Approximate values: calculated results with some random noise added.

The partition energy in In₀.₂₅Ga₀.₇₅As relative to GaAs obtained with approximate r²SCAN for Bi in place of As at the interface of In0.25Ga0.75As on GaAs(001) (1.56×10¹⁴ per cm²) is -0.02 eV.
If approximate r²SCAN is used for vacancy-mediated Se diffusion on the Si sublattice in 4H-carborundum (q = -2), the resulting highest saddle-point energy for solute jumps is about 4.60 eV.
Estimated separation work for Mo₅Si₃ (100)/Pd₂B (010) (approximate r2SCAN+rVV10): 3.64 J m-2.
Question: For the YPt₃/InGaAs₂ (110) interface (remark: this method failed its lab check), what is the n-type barrier height in approximate r2SCAN with HSE06 band edges? Answer: about -0.02 eV.
For the impurity segregation energy (interface minus bulk In₀.₂₅Ga₀.₇₅N) for the Cd-for-Ga or Cd-for-In substitution at the heterointerface of In₀.₂₅Ga₀.₇₅N on (0001)-oriented GaN (2.85 x 10^14 cm^-2) (remark: a nearly equal site gives another shift), the approximate r²SCAN value is 0.07 eV.
The approximate r²SCAN value of the E_bind (Na_Sn⁻ + V_O²⁺ ⇌ (Na_Sn-V_O)⁺, energy cost of separating the pair) for the Na–vacancy complex (Na_Sn–V_O) in α-stannous oxide is about 0.5 eV.
With approximate r²SCAN, the activation energy of the diffusion coefficient for vacancy-mediated Zn diffusion on the Ru sublattice in hcp ruthenium metal is 4.6 eV.
Turning to C on O's site next to Ti on Zr's site in monoclinic ZrO2 (P21/c), the approximate r²SCAN E(d = 4.63 Å) − E(nearest pair) for q = -2 (lowest found) amounts to about 0.54 eV.
Property: E_bind (Fermi level in the middle of the gap, energy cost of separating the pair); system: the Mg–N complex (Mg_Ti–N_O) in anatase titania (remark: Mg_Ti–N_O(+5) has rearranged away from the named sites; Mg_Ti–N_O(+5) may not be converged); approximate HSE06 value: 2.3 eV.
We consider the S–S complex (S_P–S_P) in zinc-blende gallium(III) phosphide (No. 216), for which the approximate HSE06 metastable charge-state transition level (2+/+) under the CBM is about 0.61 eV.
According to approximate r²SCAN, the segregation energy at the most favourable site for the W host with Pt solute at T = 800 K equals about -2.2 eV.
The segregation energy relative to bulk germanium obtained with approximate r²SCAN for interstitial O at the Ge/Si(001) interface (1.69 x 10^14 cm^-2) (remark: a nearly equal site gives another shift) is -1.7 eV.
This section concerns substitutional Tl on Ge or Si sites at the Si₀.₅Ge₀.₅/Si(001) interface (0.84 x 10^14 cm^-2) (remark: the alloy is an ordered stand-in), whose segregation energy relative to bulk silicon in approximate r²SCAN is about -0.2 eV.
We report the approximate HSE06 + spin-orbit coupling conduction band offset (In₀.₉₃₇₅Ga₀.₀₆₂₅As relative to InAs₀.₅₆₂₅P₀.₄₃₇₅) for the InP₀.₄₃₇₅As₀.₅₆₂₅/Ga₀.₀₆₂₅In₀.₉₃₇₅As interface on a (001) GaAs₀.₀₆₂₅Sb₀.₉₃₇₅ substrate as -0.1 eV.
With approximate r²SCAN, the E_bind (Be_C⁻ + Be_C⁻ ⇌ (Be_C-Be_C)²⁻, energy cost of separating the pair) for the Be–Be complex (Be_C–Be_C) in cubic diamond (carbon) is about 2.0 eV.
With the approximate r2SCAN (Ansatz, on a learned potential's structure, grain ang: 15, mesh ang: 32, relaxed ang: 10) functional, the segregation energy normalised per defect for a Σ5(310) boundary in molybdenum with C in interstice 1, O in interstice 2 and another C replacing the tightly packed host atom works out to -1.76 eV.
The entry for O on C's site next to P on Si's site in 3C-SiC (F-43m) records the approximate HSE06 E_bind (neutral defects, energy cost of separating the pair) as about 1.0 eV.
